Approximate values from a learned model (not calculations).

formula & symmetry & case & method & remark & result \\
\hline
BaSr2Nb6F20 & P21/m & - & ML-r2SCAN & - & conduction-band effective mass 26.3 m_0 \\
Mo$_{4}$Na$_{2}$O$_{13}$ & P-1, triclinic & - & ML-r2SCAN & - & estimated energy band gap 2.71 eV \\
RbZr2CO2 & P-3m1 & (01-13) surface & ML-r2SCAN & - & work function φ 2.03 eV \\
PtKAsS$_{2}$ & I4$_{1}$/a, tetragonal & - & ML-DD-r2SCANH with spin-orbit coupling & - & estimated energy band gap 2.35 eV \\
film of cubic CoAl$_{2}$O$_{4}$ (110) on monoclinic BiSe$_{2}$ (100) & - & - & ML-r2SCAN+rVV10 with HSE06 band edges & - & ΔE$_{v}$ (CoAl$_{2}$O$_{4}$ relative to BiSe$_{2}$) -1.38 eV \\
Er5Rh4Ge10 & P4/mbm & - & ML-r2SCAN & - & shear elastic modulus 53 GPa \\
Ca2MnAu3 & P63/mmc & (10-10) surface & ML-r2SCAN+rVV10 & - & work function φ 3.30 eV \\
Cu$_{2}$Ca & Fd-3m, cubic & - & ML-r2SCAN & - & electrical resistivity at 300 K 9.7 μΩ-cm \\
amorphous S8Ge6Ag86 & - & - & ML-r2SCAN & a learned potential made the glass & static dielectric constant 18.7 \\
melt-quenched amorphous Te$_{53}$Se$_{25}$As$_{12}$Ge$_{10}$ & - & - & ML-r2SCAN with HSE06's shift & a learned potential made the glass; this method failed a lab check & estimated optical band gap (Tauc) 0.83 eV \\
TiO$_{5}$Te(001) surface & Pnma, orthorhombic & from the bulk band edges & ML-HSE06 & - & VBM depth below vacuum 8.55 eV \\
melt-quenched amorphous As$_{43}$Te$_{43}$Al$_{14}$ & - & - & ML-r2SCAN with HSE06's shift & a learned potential made the glass; this method failed a lab check & estimated optical band gap (Tauc) 0.86 eV \\